Machine-learning estimates, not calculations

According to surrogate r2SCAN, Co_i [+1] in ZnTe (F-43m) (zinc-blende) has an activation energy for migration of 0.5 eV.

At the estimated HSE06 level, Fe migration by the interstitial mechanism in HfSiO4 (I41/amd) (zircon-type, charge +4) shows a migration barrier of 0.84 eV.

According to ML-predicted HSE06, Li at an interstitial site and one Li atom in an interstitial position on neighbouring sites in monoclinic HfO2 has a binding energy for all-neutral constituents of 0.76 eV.

At the ML-estimated HSE06 level, Sn on C moving with a neighbouring V_C in the -2 charge state in SiC (4H) shows a hopping barrier for long-range diffusion of 4.46 eV.

At the ML-predicted r2SCAN level, C migration by the interstitial mechanism in ZnO (P63mc) (wurtzite, charge -2) shows a rate-limiting migration barrier of 1.42 eV.

According to estimated HSE06, Li at a Ga site next to W on the Ga site in beta-Ga2O3 has a binding energy (positive if they attract) (Li_Ga(-2) + W_Ga(+2) → Li_Ga–W_Ga(0)) of 1.89 eV.

According to ML-HSE06, the Al_Si substitutional defect in the first coordination shell of one Mn atom in an interstitial position in silicon has a binding energy in the neutral charge state of 1.69 eV.

According to ML-HSE06, the nearest-neighbour configuration of one Li atom in an interstitial position and the Al-on-Ga substitution in zinc-blende GaAs (F-43m) has an equilibrium binding energy at the valence band's top of -0.06 eV.

At the estimated HSE06 level, N on C's site next to interstitial Cu in cubic diamond (C) shows a complex binding energy for total charge -1 of 2.59 eV.

According to ML-HSE06, the Mg_Si-S_N complex in β-Si3N4 (remark: shallow levels aren't counted) has a ε(0/-1) above the valence band maximum of 0.99 eV.

According to surrogate r2SCAN, Ti_i(+2) in Cu2O (Pn-3m) (cuprite) has a migration barrier of 0.65 eV.

According to surrogate HSE06, Sc on the Si site beside Mg replacing a Si atom in alpha-quartz SiO2 (P3221) (remark: shallow levels aren't counted) has a (-2/-3) level measured from the valence band maximum of 4.8 eV.

At the ML-HSE06 level, a W atom occupying a B site next to a B vacancy in h-BN shows a E_B (neutral) of 5.97 eV.

At the ML-estimated HSE06 level, the 1NN complex of an extra O atom between lattice sites with Cd substituting for In in InGaZnO4 (P2/m) (an ordered alloy) shows a binding energy (attraction positive) for Cd_In(-1) + O_i(0) → Cd_In–O_i(-1) of 0.07 eV.

At the surrogate HSE06 level, one Ti atom in place of a host Ga atom adjacent to one F atom in an interstitial position in zinc-blende GaP (remark: shallow levels aren't counted) shows a ε(+2/0) − E_V of 0.05 eV.

At the surrogate HSE06 level, a nearest-neighbor pair of W on the Ga site and Ge at a Ga site in wurtzite GaN (remark: shallow levels aren't counted) shows a +4/+3 level relative to the VBM of 0.71 eV.

At the estimated HSE06 level, a complex of O at a site normally held by As and the S-on-As substitution at nearest-neighbour separation in zinc-blende AlAs (F-43m) (remark: shallow levels aren't counted) shows a thermodynamic +2/0 level above the valence band of 0.87 eV.

According to estimated HSE06, N on O's site next to interstitial F in rutile TiO2 has a binding energy (positive if they attract) (N_O(+4) + F_i(-1) → N_O–F_i(+3)) of 0.84 eV.

At the ML-HSE06 level, Mg replacing a Ge atom next to N substituting for O in quartz-type GeO2 shows a pair binding energy for a Fermi level at the conduction band's bottom of -1.98 eV.

According to estimated HSE06, Cl substituting for O paired with a Ti atom occupying a Ce site in fluorite CeO2 has an energy gain upon Cl_O(+1) + Ti_Ce(0) → Cl_O–Ti_Ce(+1) of 0.95 eV.

At the ML-estimated HSE06 level, F on the O sublattice paired with the N_i defect at nearest-neighbour distance in bixbyite In2O3 shows a binding energy (positive if they attract) (between neutral defects) of 1.25 eV.

At the estimated HSE06 level, the Mo_Ca-Ti_Ca pair in fluorite CaF2 (remark: shallow levels aren't counted) shows an energy of the -1/-2 transition above the valence band top of 8.88 eV.

According to ML-HSE06, Ti substituting for W next to interstitial Be in 2H-WSe2 (P63/mmc) has an energy lowering upon pairing, Ti_W(-2) + Be_i(+2) → Ti_W–Be_i(0) of 1.95 eV.

According to estimated HSE06, the 1NN complex of one Be atom in place of a host Zr atom with the Li_i defect in baddeleyite (ZrO2) has a complex binding energy for total charge +1 of 1.19 eV.